ScPd on Ge(110); ML-r2SCAN with HSE06 band edges (remark: this method failed a lab check); φ_Bn 0.43 eV
rhombohedral LuYO2 [R-3m, no. 166]; ML-r2SCAN; predicted band-gap energy 0.00 eV
monoclinic C4H10ClNO3 [P2_1, no. 4], (011) slab; ML-r2SCAN+rVV10; ionization potential 6.44 eV
interface of Al0.75Ga0.25As0.6875Sb0.3125 with InAlP (In fraction 0.3125), pseudomorphic on GaAs(001); ML-HSE06 + spin-orbit coupling (remark: this method failed a lab check); CBO (In0.3125Al0.6875P − Al0.75Ga0.25As0.6875Sb0.3125) -0.22 eV
orthorhombic ordered Hg0.75Cd0.25Se [Pmn2_1, no. 31], interstitial silver; an ML model of the study of a defect (r2SCAN, against HSE06's band edges) (remark: further charges may be stable); E_form (mid-gap Fermi level, growth conditions favoring the defect) -0.02 eV
trigonal V2H2S [P-3m1, no. 164]; ML-r2SCAN; bulk resistivity at room temperature 31.2 μΩ cm
amorphous As42P24N16H18 (2.000 g/cc); ML-r2SCAN+rVV10 (remark: a learned potential made the glass); energy of formation from the elements -0.02 eV atom⁻¹
Fm-3m LaSb(100) on P63/mmc ScTe(10-10); ML-r2SCAN+rVV10 (remark: this method failed a lab check); interfacial work of separation 0.49 J/m2